According to ML-r²SCAN+rVV10, a film of fcc Au(111) on monoclinic V₂O₅(001) (remark: this method failed a lab check) has a work of separation per unit area of 0.5 J/m^2. At the ML-r²SCAN+rVV10 level, Fm-3m K2Pt(111) on R3m InSe(0001), fit 2 (remark: this method failed a lab check) shows a work of separation per unit area of 0.3 J/m^2. According to ML-r²SCAN+rVV10, a film of trigonal CaZn₂As₂(101̄1) on orthorhombic AlGaN₂(010) [wurtzite (10-10)] (remark: this method failed a lab check) has a work of separation per unit area of 1.1 J/m^2. According to ML-r²SCAN+rVV10, a film of cubic ZnSe(110) on B2 HoRh(110) (remark: this method failed a lab check) has a work of separation per unit area of 1.8 J/m^2. At the ML-r²SCAN+rVV10 level, Pa-3 SrN2O6(100) on P-43n Ag3PO4(100) (remark: this method failed a lab check) shows a work of separation per unit area of 0.6 J/m^2. According to ML-r²SCAN+rVV10, a film of rhombohedral AlF₃(011̄2) on trigonal CaZn₂P₂(0001) (remark: this method failed a lab check) has a work of separation per unit area of 0.3 J/m^2. At the ML-r²SCAN+rVV10 level, Pnma SrSnO3(001) on Fm-3m LuN(100) (remark: this method failed a lab check) shows a work of separation per unit area of 1.5 J/m^2. At the ML-r²SCAN+rVV10 level, P-31c Ti3O(10-10) on P-1 HfZrO4(101) [baddeleyite (-101)] (remark: this method failed a lab check) shows a work of separation per unit area of 2.7 J/m^2. According to ML-r²SCAN+rVV10, P63/m Nb3S4(11-20) on P21/m PbTi3O7(101) (remark: this method failed a lab check) has a work of separation per unit area of 1.0 J/m^2. At the ML-r²SCAN+rVV10 level, a film of cubic SiC₂N₄(111) on cubic K₂Pt(110) (remark: this method failed a lab check) shows a work of separation per unit area of 1.2 J/m^2. According to ML-r²SCAN+rVV10, a film of cubic NaCl(100) on olivine-type Ca₂GeO₄(010) (remark: this method failed a lab check) has a work of separation per unit area of 0.6 J/m^2. At the ML-r²SCAN+rVV10 level, a film of rock-salt MgO(100) on cubic YNiBi(110) (remark: this method failed a lab check) shows a work of separation per unit area of 0.7 J/m^2.